Estimates for ideal, clean interfaces

Within estimated r²SCAN+rVV10, orthorhombic BiInO3(010) covered by rhombohedral B6P(10-11) is found to have a work of separation W_sep of 2.91 J/m².